Machine-learning estimates, not calculations

formula  theory  remark  work per unit area to separate the interface into two free surfaces [J/m²]
InTaO$_4$(010) with a TaC(100) overlayer  surrogate r2SCAN+rVV10  this method failed a lab check: work of separation  1.4
Fd-3m LaRh2(110) on R-3m KErTe2(10-14)  surrogate r2SCAN+rVV10  this method failed a lab check: work of separation  1.4
Li(111) with a PtSi(101) overlayer  surrogate r2SCAN+rVV10  -  2.6
GaP(110) with a ZnGeAs$_2$(100) overlayer  surrogate r2SCAN+rVV10  -  1.2
LiO(0001) with a BaCO$_3$(001) overlayer  surrogate r2SCAN+rVV10  -  1.4
Pd$_{13}$Te$_3$(100) with a HoAs(100) overlayer  surrogate r2SCAN+rVV10  -  2.1
BaMg$_2$Sb$_2$(10-11) with a LaCuO$_2$(01-12) overlayer  surrogate r2SCAN+rVV10  -  0.8
Fm-3m SrO(100) on R-3m Sr2NBr(10-11)  surrogate r2SCAN+rVV10  -  0.3